Machine-learning estimates, not calculations

Ba3SnO(111) on a NbGe2(0001) substrate by ML-predicted r2SCAN+rVV10 -> W_sep 1.8 J m-2
CuAu(110) on a Ti5Se4(110) substrate by ML-predicted r2SCAN+rVV10 -> W_sep 1.4 J m-2
LaSe(100) on an YB4(001) substrate by ML-predicted r2SCAN+rVV10 -> W_sep 2.4 J m-2
IrO2(100) on a TaSi2(10-11) substrate by ML-predicted r2SCAN+rVV10 -> W_sep 4.8 J m-2
Im-3m Mo(110) on P-3m1 CaCd2As2(0001) by ML-predicted r2SCAN+rVV10 (remark: this method failed a lab check: work of separation) -> W_sep 2.1 J m-2
Pd(001) deposited on litharge-type PbO(001) by ML-predicted r2SCAN+rVV10 (remark: this method failed a lab check: a work of adhesion's change between two substrates) -> W_sep 1.4 J m-2
P-3m1 SnSe2(0001) on P63/mmc MoSe2(0001) by ML-predicted r2SCAN+rVV10 -> W_sep 0.3 J m-2
Er(10-11) on a MgO2H2(0001) substrate by ML-predicted r2SCAN+rVV10 (remark: this method failed a lab check: work of separation) -> W_sep 0.8 J m-2
HfMo2(111) on a NiSb(0001) substrate by ML-predicted r2SCAN+rVV10 -> W_sep 4.3 J m-2
Dy2O2Te(102) on a hexagonal CdSe(11-20) substrate by ML-predicted r2SCAN+rVV10 -> W_sep 0.5 J m-2
TiH2(101) on an Os(0001) substrate by ML-predicted r2SCAN+rVV10 -> W_sep 3.9 J m-2
Hf(0001) on a Sc2Si2O7(110) substrate by ML-predicted r2SCAN+rVV10 (remark: this method failed a lab check: work of separation) -> W_sep 1.7 J m-2
P6/mmm CoSn(10-10) on Cmcm VB(010) by ML-predicted r2SCAN+rVV10 -> W_sep 3.9 J m-2
NiB(010) on an Y2BiO2(001) substrate by ML-predicted r2SCAN+rVV10 -> W_sep 2.8 J m-2
Fm-3m LaMg3(111) on R-3 CaMgC2O6(10-14) by ML-predicted r2SCAN+rVV10 (remark: this method failed a lab check: work of separation) -> W_sep 0.7 J m-2
Mg2Sn(111) on a RuAl2(001) substrate by ML-predicted r2SCAN+rVV10 -> W_sep 1.6 J m-2